Machine-learning estimates, not calculations

At the ML-predicted r2SCAN+rVV10 level, BaNbO₃(110) [Pm3̄m]/LaYO₃(100) [Pnma] (remark: this method failed a lab check: work of separation) shows an ideal work of separation (W_sep) of 2.65 J m-2.
At the ML-predicted r2SCAN+rVV10 level, CuI(110) [F4̄3m]/AlInAs₂(100) [P4̄m2] [zincblende (110)] shows an ideal work of separation (W_sep) of 1.02 J m-2.
At the ML-predicted r2SCAN+rVV10 level, Pmn21 Cu2MgSiSe4(010) on Cmcm AgCuS(001) shows an ideal work of separation (W_sep) of 0.75 J m-2.
At the ML-predicted r2SCAN+rVV10 level, an AgMg(110) coating on Al₂O₃(112̄0) (corundum type) (remark: this method failed a lab check: a work of adhesion's change between two substrates) shows a separation work of 1.08 J m-2.
At the ML-predicted r2SCAN+rVV10 level, Fm-3m Co2FeAl(100) on P63/mmc MgMoN2(10-12) (remark: this method failed a lab check: work of separation) shows an ideal work of separation (W_sep) of 4.01 J m-2.
According to ML-predicted r2SCAN+rVV10, ZrPtGe(100) [Pnma]/PtGe(001) [Pnma] has an ideal work of separation (W_sep) of 3.34 J m-2.
According to ML-predicted r2SCAN+rVV10, P6/mmm YSi2(10-11) on Pnma IrSi(010) has an ideal work of separation (W_sep) of 2.88 J m-2.
According to ML-predicted r2SCAN+rVV10, Pr₂O₂Te(103) [I4/mmm]/BaZnOS(010) [Cmcm] has an ideal work of separation (W_sep) of 0.69 J m-2.
According to ML-predicted r2SCAN+rVV10, Pm-3m Ni3Si(110) on P-1 HfZrO4(001) [baddeleyite (001)] (remark: this method failed a lab check: work of separation) has an ideal work of separation (W_sep) of 2 J m-2.
At the ML-predicted r2SCAN+rVV10 level, Cu(100) [Fm3̄m]/CoSn(101̄0) [P6/mmm] shows an ideal work of separation (W_sep) of 3.02 J m-2.
According to ML-predicted r2SCAN+rVV10, Y₅Si₃(0001) [P6₃/mcm]/HoRh(111) [Pm3̄m] has an ideal work of separation (W_sep) of 3.35 J m-2.
According to ML-predicted r2SCAN+rVV10, SrHg(100) [Pm3̄m]/Sr₃P₂O₈(0001) [R3̄m] (remark: this method failed a lab check: work of separation) has an ideal work of separation (W_sep) of 0.4 J m-2.
At the ML-predicted r2SCAN+rVV10 level, HoTl(110) [Pm3̄m]/BaPd(111) [Cmcm] shows an ideal work of separation (W_sep) of 1.61 J m-2.
According to ML-predicted r2SCAN+rVV10, MoO₂(001) [P4₂/mnm]/HgIn(011̄2) [R3̄m] has an ideal work of separation (W_sep) of 1.15 J m-2.
At the ML-predicted r2SCAN+rVV10 level, BaAg₂(011) [Imma]/SrZnO₂(001) [Pnma] (remark: this method failed a lab check: work of separation) shows an ideal work of separation (W_sep) of 1.41 J m-2.
According to ML-predicted r2SCAN+rVV10, P-3m1 Ta2C(10-10) on Pmmn Ag3Sn(100) has an ideal work of separation (W_sep) of 3.41 J m-2.
At the ML-predicted r2SCAN+rVV10 level, Nb₂Se₃(101̄) [P2₁/m]/LaBi(100) [Fm3̄m] shows an ideal work of separation (W_sep) of 0.71 J m-2.
According to ML-predicted r2SCAN+rVV10, BaSe(100) [Fm3̄m]/Cs₂PbCl₆(100) [Fm3̄m] has an ideal work of separation (W_sep) of 0.17 J m-2.
According to ML-predicted r2SCAN+rVV10, Co(100) [Fm3̄m]/Ba₂NF(101̄4) [R3̄m] (remark: this method failed a lab check: work of separation) has an ideal work of separation (W_sep) of 1.82 J m-2.
At the ML-predicted r2SCAN+rVV10 level, In(101) [I4/mmm]/TiCoSb(110) [F4̄3m] (remark: this method failed a lab check: work of separation) shows an ideal work of separation (W_sep) of 1.76 J m-2.
According to ML-predicted r2SCAN+rVV10, PtSn₂(111) [Fm3̄m]/AlGaAs₂(001) [P4̄m2] [zincblende (100)] (remark: this method failed a lab check: work of separation) has an ideal work of separation (W_sep) of 1.03 J m-2.
At the ML-predicted r2SCAN+rVV10 level, Imm2 Cu2GeTe3(010) on Cmcm DyCl3(021) (remark: this method failed a lab check: work of separation) shows an ideal work of separation (W_sep) of 0.14 J m-2.
At the ML-predicted r2SCAN+rVV10 level, BaTiO₃(210) [P4mm]/SnSe(100) [Pnma] shows an ideal work of separation (W_sep) of 0.78 J m-2.
At the ML-predicted r2SCAN+rVV10 level, TiW(110) [Fd3̄m] [bcc (110)]/KO(010) [Cmce] (remark: this method failed a lab check: work of separation) shows an ideal work of separation (W_sep) of 0.86 J m-2.